{"compound": "Sr3Ga5Bi5O18", "space_group": "P2_1/c, no. 14", "method": "ML-r2SCAN shifted to the HSE06 gap", "long-wavelength birefringence": 0.039}
{"compound": "Na5In5Te2Se6", "space_group": "P1, no. 1", "method": "ML-r2SCAN+rVV10 shifted to the HSE06 gap", "long-wavelength birefringence": 0.128}
{"compound": "Rb5AgO2Se", "space_group": "P4/mmm, no. 123", "method": "ML-r2SCAN+rVV10 shifted to the HSE06 gap", "long-wavelength birefringence": 0.076}
{"compound": "NiCr2Ti3(PO4)6", "space_group": "P1, no. 1", "method": "ML-r2SCAN+U shifted to the HSE06 gap", "long-wavelength birefringence": 0.092}